Crystal & Symmetry & Case & Method & Remark & Result \\
\hline
HgGa4Sb4Te & #160 & Gd_Hg center & ML-HSE06 & further charges may be stable; 4f levels left out & transition level ε(0/1+) measured from the VBM 0.55 eV \\
BaB2Se6 & #64 & Sb_Se center & ML-r2SCAN with HSE06 band edges & further charges may be stable & transition level ε(1−/0) measured from the VBM 1.35 eV \\
Cs2Mo6Hg3S3 & #147 & - & ML-r2SCAN+rVV10 & - & shear modulus 19.5 GPa \\
carbon & #194 & dilute Fe impurity & ML-r2SCAN+rVV10 & - & heat of solution with respect to the pure elemental solute 5.31 eV \\
weberite Na2MgInF7 & - & - & ML-HSE06 & - & estimated VBM–CBM gap 7.28 eV \\
ZnWO4·H2O & #15 & absolute temperature 300 K & ML-r2SCAN & - & phonon thermal conductivity of the isotopically pure crystal 2.07 W m-1 K-1 \\
a-(TiO2)0.479(Al2O3)0.198(ZrO2)0.323 & - & - & ML-r2SCAN & a learned potential made the glass & zero-frequency dielectric constant 19.9 \\
amorphous Ge19As18Te63 & - & - & ML-r2SCAN+D3 & a learned potential made the glass & estimated E_g excluding tail states 0.99 eV \\
Cu3Au(111) deposited on rutile-type TiO2(101) & - & - & ML-r2SCAN+rVV10 with HSE06 band edges & - & Schottky barrier height for electrons 0.44 eV \\
HfSi8Sn7 & #216 & - & ML-r2SCAN, quasi-harmonic to first order & - & mean linear thermal expansion coefficient at 300 K from r2SCAN 4.5 ppm/K \\
V(110) on CdF2(111) (fluorite structure) & - & - & ML-r2SCAN+rVV10 with HSE06 band edges & - & Schottky barrier height for electrons 0.17 eV \\
Bi2WO6 & P212121 & interstitial O & ML-r2SCAN with HSE06 band edges & further charges may be stable & transition level ε(0/1+) measured from the VBM 1.10 eV \\
stack of two OsBr2 monolayers & - & - & ML-r2SCAN+rVV10 & this method failed a lab check & work of separation 0.257 J m⁻² \\
Pd(110)/1L Sb2Te3 contact & - & - & ML-r2SCAN+rVV10 & - & unrelaxed separation energy per unit area 2.59 J m⁻² \\
C2H6N4S & P2/m & - & ML-r2SCAN & - & isotope-pure κ_ph at T = 300 K, averaged over directions (BTE, r2SCAN) 2.08 W m-1 K-1 \\
amorphous La77Hf12Al7Si4 oxynitride with 45% N & - & - & ML-r2SCAN & a learned potential made the glass & zero-frequency dielectric constant 26.8 \\
hexagonal YGa2(11-20) contact on rhombohedral LiCoO2(0001) & - & - & ML-r2SCAN+rVV10 with HSE06 band edges & this method failed a lab check & Schottky barrier height for electrons 1.88 eV \\
V14Te2W3Au6C12 & #166 & - & ML-PBEsol & - & room-temperature resistivity 36.7 μΩ·cm \\
Y2BaS4 (111) & #11 & - & ML-r2SCAN+rVV10 & - & E_vac − E_VBM 5.24 eV \\
Rb3BrF2 & #71 & - & ML-r2SCAN+rVV10 & - & effective mass (holes) 2.92 m0 \\
SrZn2 & #74 & - & ML-r2SCAN & - & room-temperature resistivity 40.8 μΩ·cm \\
Sc2InTe4 & #63 & - & ML-r2SCAN+rVV10 & - & plasma energy 1.72 eV \\
GaSiTe & R-3m & (10-17) surface & ML-r2SCAN+rVV10 & - & surface energy γ 0.71 J m⁻² \\
Ca2CuMoO6 & Fm-3m & (111) surface, from the bulk band edges & ML-HSE06 & - & E_vac − E_VBM 5.99 eV \\
VGa3 (10-11) & #194 & - & ML-r2SCAN & - & surface energy γ 1.22 J m⁻² \\
PdSb on AlSb(001) & - & - & ML-r2SCAN & - & interfacial energy per unit area (γ_int) 0.44 J m⁻² \\
CsMg3ZnAs3 & #25 & - & ML-r2SCAN+rVV10 & - & effective mass (holes) 0.88 m0 \\
ScIn2N3 & #45 & - & ML-r2SCAN, quasi-harmonic to first order & - & mean linear thermal expansion coefficient at 300 K from r2SCAN 3.8 ppm/K \\
gallium(III) sulfide & #14 & Mg_Ga center & ML-HSE06 & further charges may be stable & transition level ε(1−/0) measured from the VBM 0.79 eV \\
junction between PbHfO3 and LaY0.5Al0.5O3, coherently strained to (001)-oriented Ba0.5Pb0.5Hf0.5Ti0.5O3 & - & - & an ML model of a dielectric-dependent hybrid+SOC & this method failed a lab check & VBO (first layer relative to the second layer) 0.78 eV \\
orthorhombic ZrO2(110) on top of tetragonal TaAs(103) & - & - & ML-r2SCAN+rVV10 & this method failed a lab check & work of separation 1.30 J m⁻² \\
Mg9Zn6Sn5Se20 (01-1) & #1 & - & ML-r2SCAN & - & E_vac − E_VBM 5.36 eV \\